Predictions of a model fitted to DFT for known or invented materials.

With ML-HSE06, we obtain for Sr2RhO4 [I4/mmm] a predicted band gap of 0.00 eV.
Calculations on substitutional C on the O site (CO) in O2Te [Fdd2] with ML-HSE06 (remark: further charges may be stable) yield a (0/1-) thermodynamic transition level above the valence band edge of 2.51 eV.
With an ML model of the study of adsorption in HSE06+D4 (starting from r2SCAN's structures), we obtain for the (10-2) C5H9O2N surface [P21/c] a fluorine adsorption energy E_ads at the HSE06-D4 level of 1.29 eV.
With ML-r²SCAN, we obtain for CuRaS3Yb [Cmcm] a B0 of 56 GPa.
Calculations on the (110) CdP2Sn surface [I-42d] with ML-r²SCAN yield a valence band maximum below the vacuum level of 5.48 eV.
With ML-r2SCAN+rVV10, we obtain for the (100) surface of RbK(NO3)2 [C2/c] a surface energy per unit area of 0.24 J m-2.
With ML-r²SCAN, we obtain for the (0001) surface of CaSr2V2O8 [R-3m] (from the bulk band edges) a valence band maximum below the vacuum level of 5.00 eV.
With ML-r2SCAN+rVV10, we obtain for the (100) Br5Pb2Tl surface [I4/mcm] a surface energy per unit area of 0.28 J m-2.
With ML-r²SCAN, we obtain for a-YCaON (32.2 at.% Y, 10.7 at.% Ca, 53.1 at.% O and 4 at.% N) (remark: a learned potential made the glass) a total dielectric constant (electronic + ionic) of 17.7.
With ML-HSE06, we obtain for N on O's site in Ca3TeO6 [P21/c] (remark: further charges may be stable) a (1+/0) thermodynamic transition level above the valence band edge of 1.42 eV.
Calculations on a-Sb-S (45 at.% S, balance Sb) with ML-r2SCAN+rVV10 (remark: a learned potential made the glass) yield an energy of formation ΔEf of -0.10 eV atom⁻¹.
With ML-HSE06, we obtain for substitutional Br on the S site (BrS) in C15H18N2O4S [P-1] (remark: further charges may be stable) a (1+/0) thermodynamic transition level above the valence band edge of 1.45 eV.
With ML-r2SCAN+rVV10 with HSE06 band edges, we obtain for Sc(0001) on YAlO3(100) an n-type Schottky barrier height of 2.28 eV.
With ML-r²SCAN, we obtain for Ge10Ni5ReSrTa3 [I4mm] a B0 of 147 GPa.
With ML-r2SCAN with HSE06's shift, we obtain for amorphous silicon yttrium oxide (Si0.96Y0.04O1.98) (remark: a learned potential made the glass; this method failed a lab check) a predicted optical gap E_opt from Tauc extrapolation of 7.25 eV.
With ML-r2SCAN+rVV10, we obtain for bilayer NaTe4Cl (remark: this method failed a lab check) an interlayer separation energy of 0.341 J m-2.